Machine-learning estimates, not calculations

* film of BaAg2 (121) on zinc fluoride (101): estimated r2SCAN+rVV10 (remark: this method failed a lab check: work of separation) W_sep 1.3 J/m^2
* Cmcm CaPtO3(010) on I-42d CuBSe2(110): estimated r2SCAN+rVV10 W_sep 1 J/m^2